Machine-learning estimates for real and hypothetical materials.

LaNbO4 (C2/c); ML-r2SCAN meta-GGA; mean longitudinal optical phonon energy: 60.6 meV
lithium aluminum ditelluride (P-4m2); ML-r2SCAN+rVV10 and r2SCAN; mean longitudinal optical phonon energy: 38.8 meV
GaNbO4 (Pnc2); ML-r2SCAN meta-GGA; mean longitudinal optical phonon energy: 77.8 meV
AgB(SO4)2 (C2/m); ML-r2SCAN meta-GGA; mean longitudinal optical phonon energy: 48.4 meV
BTa7O19 (P-6c2); ML-r2SCAN meta-GGA; mean longitudinal optical phonon energy: 83.9 meV
CsIO4 (Pnma); ML-r2SCAN meta-GGA; mean longitudinal optical phonon energy: 20.1 meV
Sr5(PO4)3Br (P63/m); ML-r2SCAN meta-GGA; mean longitudinal optical phonon energy: 43.7 meV
La7Mo3I6N11 (P21/m); ML-r2SCAN meta-GGA; mean longitudinal optical phonon energy: 36.7 meV